Calculated results with some random noise added

[approximate HSE06] β-Si3N4, vacancy on the N site beside Ti replacing a Si atom: transition level above valence band (0/-1) = 2.57 eV
[approximate HSE06] hafnon, HfSiO4, 1NN complex of P at a site normally held by Si with a single F atom replacing O (remark: some electrons of F_O–P_Si(-6) may be the host's own; F_O–P_Si(-6) may not be converged; the host may rearrange around F_O–P_Si(-6)): thermodynamic charge transition level (-4/-6) from the valence band = 7.29 eV